Estimates, from a fitted model

Columns: ML-estimated band gap [eV]; ML-estimated atomic volume [Å³]
PrCaAsS: 1.50 26
Te0.3Xe0.7: 2.49 49
Ga0.57Sb1.43Te0.03: 0.54 29
TeS: 1.38 28
FTe2V: 0.45 22
CaP0.94V0.06H5O6: 5.22 9.4
LaH2PO5: 7.29 11.2
Mn2Bi2S2O3 [I4/mmm]: 1.20 16.8
TlSmTe2: 0.91 35
Eu0.8C0.2Cl2: 3.26 25
Eu1.8Ca0.2H3Br: 2.01 17.3
TePb1.8Ta0.2Se: 0.35 30
Cd6Ge6H12O24: 4.27 11.2
Ta0.15C0.85N: 3.92 15.6
Li0.05Ga2CuAg0.95S4: 2.52 19.9
AsS2F7: 4.09 16.7